A fitted model's guesses for possibly hypothetical materials (not calculations).

ScPd6Sb2 [C2/m] / ML-r2SCAN meta-GGA / plasma frequency ω_p 4.1 eV
Fe2NbSi [Fm-3m], Nb and Si on each other's sites, charge: 0 / ML-r2SCAN meta-GGA / close anti-site pair energy 1.9 eV